## HgZnScAlS5 (space group P21/m)
ML-optB86b-vdW results
ΔE_f: -1.07 eV atom⁻¹